Values estimated by a neural network for possibly hypothetical materials (not calculations).

Y2Rh4In3Al (R3m) | ML-r²SCAN | reflectivity for light of wavelength 550 nm: 56 %
monoclinic Ba<sub>3</sub>Ir<sub>2</sub>S<sub>12</sub>Si<sub>3</sub>Ti<sub>3</sub> (Cc) | ML-r²SCAN | bandgap (r2SCAN, SOC not included): 1.1 eV
orthorhombic Co<sub>3</sub>Pd<sub>4</sub>Zn intermetallic (Pmmm) | ML-r²SCAN | resistivity–mean free path product (ρλ): 11 ×10⁻¹⁶ Ω m²
orthorhombic titanium molybdenum phosphide Ti<sub>2</sub>MoP<sub>3</sub> (Pmmn), (010) surface | ML-r²SCAN | azimuthally averaged tensile surface stress: 1.6 N/m